Surrogate-model predictions

{"compound": "θ-Al2O3", "system": "substitutional La on the Al site and C substituting for Al on neighbouring sites", "method": "ML-estimated HSE06", "binding energy for C_Al(-1) + La_Al(0) → C_Al–La_Al(-1) [eV]": 0.81}
{"compound": "monoclinic HfO2", "system": "nearest-neighbor pair of a K_i interstitial and an iron interstitial", "method": "ML-estimated HSE06", "remark": "shallow levels aren't counted", "+2/+1 level, VBM-referenced [eV]": 3.32}
{"compound": "4H-SiC", "system": "Cl on Si's site next to O on Si's site", "method": "ML-estimated HSE06", "binding energy of the -2 complex [eV]": 1.71}
{"compound": "MgO", "system": "Y_Mg with a neighbouring V_Mg with charge -1, rock-salt", "method": "ML-estimated r2SCAN", "migration barrier [eV]": 2.81}